| Formula | Space group | Case | Theory | Remark | E_vac − E_VBM [eV] |
|---|---|---|---|---|---|
| orthorhombic TaBa3As3O | Pnma, No. 62 | (010) facet, from the bulk band edges | ML-r2SCAN+rVV10 | - | 3.34 |
| NiO2 | P21/c | (001) surface, from the bulk band edges | ML-HSE06 | - | 8.47 |
| cubic Mg2Si (magnesium silicide) | Fm-3m, No. 225 | (110) facet, from the bulk band edges | ML-HSE06 | - | 3.99 |
| tetragonal AgRb5O2S | P4/mmm, No. 123 | (110) facet, from the bulk band edges | ML-r2SCAN | - | 2.19 |
| monoclinic Na3CuF6 (sodium copper fluoride) | P2_1/c, No. 14 | (001) facet, from the bulk band edges | ML-r2SCAN | - | 7.33 |
| trigonal AlPO4 | P3_121, No. 152 | (0001) facet, from the bulk band edges | ML-r2SCAN | - | 8.77 |
| monoclinic Gd2O3 (gadolinium oxide) | C2/m, No. 12 | (31-2) facet, from the bulk band edges | ML-HSE06 | - | 6.59 |
| triclinic C17H14O | P-1, No. 2 | (001) facet, from the bulk band edges | ML-HSE06 | - | 5.42 |
| monoclinic K2Yb(NO3)2·4H2O | P2_1/c, No. 14 | (10-2) facet, from the bulk band edges | ML-HSE06 | - | 6.89 |
| monoclinic Cs2PaBr7 (cesium protactinium bromide) | C2/c, No. 15 | (001) facet, from the bulk band edges | ML-r2SCAN | - | 6.92 |
| ScPO3 | Pnma | (010) surface, from the bulk band edges | ML-HSE06 | - | 6.09 |
| tetragonal CdBeGe2Sb4 | I-4, No. 82 | (123) facet, from the bulk band edges | ML-r2SCAN+rVV10 | - | 4.55 |
| rhombohedral Gd6MoO12 (gadolinium molybdenum oxide) | R-3, No. 148 | (21-31) facet, from the bulk band edges | ML-HSE06 | - | 6.73 |
| tetragonal Be3WN4 (beryllium tungsten nitride) | I-42m, No. 121 | (001) facet, from the bulk band edges | ML-HSE06 | - | 6.38 |
| orthorhombic FeBa2TeS5 | Pnma, No. 62 | (011) facet, from the bulk band edges | ML-r2SCAN+rVV10 | - | 4.41 |
| Pr2NiO3F2 | Cccm | (010) surface, from the bulk band edges | ML-HSE06 | 4f levels left out | 6.79 |
| orthorhombic Ba2WO5 (barium tungsten oxide) | Cmc2_1, No. 36 | (130) facet, from the bulk band edges | ML-HSE06 | - | 5.69 |
| CsPa3Ag3AuSe11 | Cc | (010) surface, from the bulk band edges | ML-HSE06 | - | 5.48 |
| rhombohedral YTlB2O6 | R-3, No. 148 | (10-10) facet, from the bulk band edges | ML-r2SCAN | - | 7.56 |
| chalcopyrite Ga0.5Al0.5P | - | (101) facet, from the bulk band edges | ML-HSE06 | - | 5.67 |
| CoF2 | Pnma | (001) surface, from the bulk band edges | ML-r2SCAN+rVV10 | - | 6.84 |
| BaPdGe2O6 | C2/c | (110) surface, from the bulk band edges | ML-r2SCAN | - | 5.55 |
| LaPoF | P63/mmc | (0001) surface, from the bulk band edges | ML-HSE06 | - | 4.10 |
| monoclinic Ba3ScBiSb2 (barium scandium bismuth antimonide) | C2/m, No. 12 | (20-1) facet, from the bulk band edges | ML-HSE06 | - | 3.29 |